Estimated by a model fitted to DFT

- α-Al2O3 (R-3c), Ba-on-Al substitution directly beside one F atom in place of a host O atom: surrogate HSE06 (remark: shallow levels aren't counted) E(+2/+1) − E_VBM 0.82 eV
- monoclinic HfO2, nearest-neighbor pair of Mg on the Hf site and an As_O substitution: ML-predicted HSE06 (remark: shallow levels aren't counted) ε(-2/-3) − E_V 3.23 eV